Estimated by a model fitted to DFT

estimated r2SCAN+rVV10 gives a CoGa(110)/Mo3Te4(10-11) stack a work of separation W_sep of 1.12 J m⁻².
estimated r2SCAN+rVV10 gives a SbI3(0001)/BaSnF6(11-20) stack a work of separation W_sep of 0.2 J m⁻².
estimated r2SCAN+rVV10 predicts that Pm-3m TbHg(110) on Fm-3m KF(100) (remark: this method failed a lab check: work of separation) has a work of separation W_sep of 0.47 J m⁻².
estimated r2SCAN+rVV10 predicts that a TiIr3(110)/Cr(100) stack has a work of separation W_sep of 5.05 J m⁻².
estimated r2SCAN+rVV10 gives I4/mcm Mo5Si3(110) on Pnnm CaCl2(010) (remark: this method failed a lab check: work of separation) a work of separation W_sep of 0.74 J m⁻².
estimated r2SCAN+rVV10 gives a SrSi6N8(010)/CaMg2Sb2(0001) stack a work of separation W_sep of 1.17 J m⁻².
estimated r2SCAN+rVV10 gives a CdP2(100)/Cu2CdSnTe4(101) stack a work of separation W_sep of 0.76 J m⁻².
estimated r2SCAN+rVV10 predicts that a Pd7Se4(100)/HfH2(101) stack has a work of separation W_sep of 2.55 J m⁻².